Within ML-r2SCAN with HSE06 band edges, interstitial Sr in SrTiO3 (space group P4mm) (remark: further charges may be stable) is found to have a trap level Et − Ev (+/0) of 3.37 eV.
monoclinic AgC5O3NGa4S (space group C2, no. 5) was studied in ML-r2SCAN and r2SCAN+rVV10, where its electronic dielectric constant equals 4.58.
Within ML-r2SCAN+rVV10, monoclinic Y4GeSb2Se (space group P2/m, no. 10) is found to have an intraband plasma frequency of 2.09 eV.
Within ML-DFT (r2SCAN), monoclinic Fr8RaSi2O9 (space group P21/c, no. 14) is found to have a modulus of elasticity in shear of 10.1 GPa.
a rhombohedral KNdSe2(10-17) slab (space group R-3m, no. 166) (from the bulk band edges) was studied in ML-hybrid DFT (HSE06) (remark: 4f levels left out), where its valence band maximum below the vacuum level equals 5.05 eV.
Zr6O (space group P-31m) was studied in ML-DFT (r2SCAN), where its electron-phonon resistivity at 300 K equals 59 uOhm cm.
Cd2SeTe (110) with a Mo3Si overlayer was studied in ML-DFT (r2SCAN), where its specific interface energy γi equals 1.70 J/m2.
C6H6AgFN4O4 (space group P-1) was studied in ML-r2SCAN+rVV10, where its me* equals 5.6 m_e.
Within ML-DFT (r2SCAN), the interface between Co3Mn and amorphous HfO2 (remark: a learned potential made the glass) is found to have an ideal work of separation with unrelaxed surfaces of 2.17 J/m2.
Within ML-DFT (r2SCAN), amorphous Al56Si35Ti9 oxynitride with 37% N (remark: a learned potential made the glass) is found to have a formation energy of -2.30 eV atom⁻¹.
amorphous Si0.86Mg0.14OxNy (N/(N+O) = 0.16) was studied in ML-DFT (r2SCAN) (remark: a learned potential made the glass), where its static relative permittivity εr equals 5.33.
Within ML-r2SCAN+rVV10, amorphous Al24.8Mg12.6Sr9.4O40.9N12.2 (remark: a learned potential made the glass) is found to have a formation energy of -2.68 eV atom⁻¹.
Within ML-DFT (r2SCAN), orthorhombic Au5Ag3 (space group Cmmm, no. 65) is found to have a predicted bandgap of 0.00 eV.
Within ML-hybrid DFT (HSE06), rhombohedral Li4Zn3S5 (space group R3m, no. 160) is found to have a predicted bandgap of 3.31 eV.
hexagonal Ta8Ni7B6 (space group P-6, no. 174) was studied in ML-DFT (r2SCAN), where its B0 equals 259 GPa.
Within ML-DFT (r2SCAN), monoclinic AcCrO4Cl (space group C2/m, no. 12) is found to have a me* of 3.9 m_e.